Neural-network predictions for possibly hypothetical materials (not calculations).

Calculations on the TiSb2/Ga2AsP(001) metal-semiconductor junction with ML-DFT (r2SCAN) yield a specific interfacial energy of 0.9 J/m2.
With ML-DFT (r2SCAN), we obtain for Au2AgGa (P-4m2) an electrical resistivity at 300 K of 12 μΩ-cm.
With ML-r²SCAN+rVV10 with HSE06 band edges, we obtain for an Al(111) contact to ML BiOCl (remark: this method failed a lab check) a Schottky barrier Φn of -0.3 eV.
Calculations on Li incorporated on the Ca sublattice in calcium thiogallate (Fddd) with ML-hybrid DFT (HSE06) (remark: further charges may be stable) yield a (-1/0) charge transition level above the VBM of 0.4 eV.
Calculations on SiTaON glass (20 at.% Si, 14.5 at.% Ta, 44.6 at.% O and 21 at.% N) with ML-DFT (r2SCAN) (remark: a learned potential made the glass) yield a form. energy of -2.2 eV/atom.
With ML-r²SCAN+rVV10 with HSE06 band edges, we obtain for Li on Zn's site in Zn2TeSe (R3m) (in the growth that favours it most) (remark: further charges may be stable) a defect formation energy E^f for a mid-gap Fermi level of -0.1 eV.
With ML-r²SCAN+rVV10 with HSE06 band edges, we obtain for PbS(100) covered by CaF2(110), coincidence cell 2 a valence-band offset (CaF2 minus PbS) of -5.1 eV.
Calculations on C incorporated on the Sb sublattice in K6Na3GaSb4 (P6_3/mmc) with ML-hybrid DFT (HSE06) (remark: further charges may be stable) yield a (-1/0) charge transition level above the VBM of 1.2 eV.